Estimates for ideal, clean interfaces

| Compound | Functional | Remark | W$_{sep}$ [J/m²] |
|---|---|---|---|
| Ta$_2$C(0001) (P$\bar{3}$m1) deposited on V$_3$B$_4$(112) (Immm) | ML-predicted r²SCAN+rVV10 | - | 5.32 |
| TiAl(110) (P4/mmm) deposited on Rb$_2$O(111) (Fm$\bar{3}$m) | ML-predicted r²SCAN+rVV10 | this method failed a lab check: work of separation | 0.43 |
| MoSi$_2$(101) (I4/mmm) deposited on Ba$_2$SnO$_4$(001) (I4/mmm) | ML-predicted r²SCAN+rVV10 | this method failed a lab check: work of separation | 1.34 |
| MnBi(10$\bar{1}$0) (P6$_3$/mmc) deposited on Ra(110) (Im$\bar{3}$m) | ML-predicted r²SCAN+rVV10 | - | 1.22 |
| NdCd(110) (Pm$\bar{3}$m) deposited on Ag$_2$MoO$_4$(110) (Fd$\bar{3}$m) | ML-predicted r²SCAN+rVV10 | this method failed a lab check: work of separation | 2.81 |
| Im-3m Na(110) on P42/mnm TaO2(110) | ML-predicted r²SCAN+rVV10 | - | 1.05 |
| V$_3$S(110) (I$\bar{4}$2m) deposited on Nb$_2$B$_3$(010) (Cmcm) | ML-predicted r²SCAN+rVV10 | - | 4.75 |
| Pm-3m PdCu3(110) on R-3m RbDyO2(10-14) | ML-predicted r²SCAN+rVV10 | this method failed a lab check: work of separation | 1.34 |
| P-3m1 ZrTe2(0001) on Fm-3m VN(100) | ML-predicted r²SCAN+rVV10 | - | 0.73 |
| P6222 TaGe2(0001) on P3121 GeO2(10-10) | ML-predicted r²SCAN+rVV10 | this method failed a lab check: work of separation | 2.66 |
| C(100) (Fd$\bar{3}$m) deposited on GaP(110) (F$\bar{4}$3m) | ML-predicted r²SCAN+rVV10 | - | 3.56 |
| Ni$_3$Ge(111) (Pm$\bar{3}$m) deposited on CaMg$_2$As$_2$(0001) (P$\bar{3}$m1) | ML-predicted r²SCAN+rVV10 | this method failed a lab check: work of separation | 1.5 |
| P63/mmc TaS2(0001) on F-43m ZnTe(111)A | ML-predicted r²SCAN+rVV10 | this method failed a lab check: work of separation | 0.35 |
| I41md TaP(001) on P-3m1 CaI2(0001) | ML-predicted r²SCAN+rVV10 | this method failed a lab check: work of separation | 0.47 |
| ZrMo$_2$(110) (Fd$\bar{3}$m) deposited on In$_4$Te$_3$(010) (Pnnm) | ML-predicted r²SCAN+rVV10 | this method failed a lab check: work of separation | 1.95 |
| Fm-3m Co2MnSi(110) on I4/m Zr5Te4(100) | ML-predicted r²SCAN+rVV10 | - | 1.63 |
| RuAl(110) on V-ended V2AlC(0001) (211 MAX structure) | ML-predicted r²SCAN+rVV10 | this method has passed no lab check, and failed one on pairs that react | 5.22 |
| Sr$_4$P$_2$O(110) (I4/mmm) deposited on Bi$_2$O$_2$Se(112) (I4/mmm) | ML-predicted r²SCAN+rVV10 | - | 1.09 |
| NaF(100) (Fm$\bar{3}$m) deposited on CaPtO$_3$(001) (Cmcm) | ML-predicted r²SCAN+rVV10 | - | 0.58 |
| Rh$_2$P(100) (Fm$\bar{3}$m) deposited on BeO(0001)A (P6$_3$mc) | ML-predicted r²SCAN+rVV10 | this method failed a lab check: work of separation | 1.36 |
| TaSi$_2$(0001) (P6$_4$22) deposited on MoO$_2$(101) (P4$_2$/mnm) | ML-predicted r²SCAN+rVV10 | - | 2.9 |
| CuPd(110) on top of NbSi$_2$(11$\bar{2}$1) (C40 structure) | ML-predicted r²SCAN+rVV10 | this method has passed no lab check, and failed one on pairs that react | 3.71 |
| V$_6$Si$_5$(011) (Ibam) deposited on YRh$_2$(110) (Fd$\bar{3}$m) | ML-predicted r²SCAN+rVV10 | - | 4.24 |
| TiSb$_2$(112) (I4/mcm) deposited on ScPt$_3$(111) (Pm$\bar{3}$m) | ML-predicted r²SCAN+rVV10 | - | 2.86 |